Task: estimate the ML-DFT (r2SCAN) result for intermetallic Ca3Au2In4 in C2/m.
Answer: average imaginary part of the interband relative permittivity (800–2500 nm) 27.6

Task: estimate the ML-DFT (r2SCAN) result for intermetallic Y3MgAg3Pt9 in I-4m2.
Answer: average imaginary part of the interband relative permittivity (800–2500 nm) 39.8

Task: estimate the ML-DFT (r2SCAN) result for intermetallic MgZr2Co3 in P4/mmm.
Answer: average imaginary part of the interband relative permittivity (800–2500 nm) 22.1

Task: estimate the ML-DFT (r2SCAN) result for scandium nickel iridium silicide (ScNiIrSi3) in I4/mmm.
Answer: average imaginary part of the interband relative permittivity (800–2500 nm) 29.2

Q: What does ML-DFT (r2SCAN) give for intermetallic Ta7Mo5 in C2/m?
A: The average imaginary part of the interband relative permittivity (800–2500 nm) is 38.4.

Q: What does ML-DFT (r2SCAN) give for intermetallic YCuPd4Al2 in P-6m2?
A: The average imaginary part of the interband relative permittivity (800–2500 nm) is 35.5.

Task: estimate the ML-DFT (r2SCAN) result for RhAl2TiCa4Sr4 in P4mm.
Answer: average imaginary part of the interband relative permittivity (800–2500 nm) 32.4

Task: estimate the ML-DFT (r2SCAN) result for Pd3Ag6CoAl12Mg2 in P4/mmm.
Answer: average imaginary part of the interband relative permittivity (800–2500 nm) 39.2

Q: What does ML-DFT (r2SCAN) give for TaNb14In in P4/mmm?
A: The average imaginary part of the interband relative permittivity (800–2500 nm) is 56.9.

Q: What does ML-DFT (r2SCAN) give for intermetallic CrLiPt2 in Fm-3m?
A: The average imaginary part of the interband relative permittivity (800–2500 nm) is 49.8.

Task: estimate the ML-DFT (r2SCAN) result for intermetallic NiPd2Au2 in C2/m.
Answer: average imaginary part of the interband relative permittivity (800–2500 nm) 43.8

Q: What does ML-DFT (r2SCAN) give for Pt3Ag5Mg13Y3Li3 in P2/m?
A: The average imaginary part of the interband relative permittivity (800–2500 nm) is 48.1.

Q: What does ML-DFT (r2SCAN) give for V6GeP2S3 in P-62m?
A: The average imaginary part of the interband relative permittivity (800–2500 nm) is 32.0.

Task: estimate the ML-DFT (r2SCAN) result for intermetallic In2Mg3Sr6 in Cmmm.
Answer: average imaginary part of the interband relative permittivity (800–2500 nm) 29.8

Task: estimate the ML-DFT (r2SCAN) result for Au5Ga3In2La2SrBa in P-3m1.
Answer: average imaginary part of the interband relative permittivity (800–2500 nm) 31.5

Task: estimate the ML-DFT (r2SCAN) result for Al3Cr2Si3Mo in R-3m.
Answer: average imaginary part of the interband relative permittivity (800–2500 nm) 18.0

Task: estimate the ML-r²SCAN+rVV10 result for titanium copper silver telluride (TiCuAgTe4) in Fmmm.
Answer: average imaginary part of the interband relative permittivity (800–2500 nm) 23.3

Q: What does ML-DFT (r2SCAN) give for lanthanum platinum antimonide (La2Pt8Sb) in Amm2?
A: The average imaginary part of the interband relative permittivity (800–2500 nm) is 46.0.

Q: What does ML-DFT (r2SCAN) give for Y3Mg3Fe2Sn6Pd in P4/nmm?
A: The average imaginary part of the interband relative permittivity (800–2500 nm) is 33.3.

Task: estimate the ML-r²SCAN+rVV10 result for Ag2Bi2Sb4Rh in C2/m.
Answer: average imaginary part of the interband relative permittivity (800–2500 nm) 45.8

Task: estimate the ML-DFT (r2SCAN) result for Pd2ZnAl in P4mm.
Answer: average imaginary part of the interband relative permittivity (800–2500 nm) 18.0

Task: estimate the ML-DFT (r2SCAN) result for SnPd7Sb2Te2 in I4/mmm.
Answer: average imaginary part of the interband relative permittivity (800–2500 nm) 45.0

Task: estimate the ML-DFT (r2SCAN) result for bismuth manganese oxide (BiMn2O6) in P-31m.
Answer: average imaginary part of the interband relative permittivity (800–2500 nm) 4.2

Task: estimate the ML-r²SCAN+rVV10 result for sodium ytterbium sulfide (NaYbS2) in R-3m.
Answer: average imaginary part of the interband relative permittivity (800–2500 nm) 3.7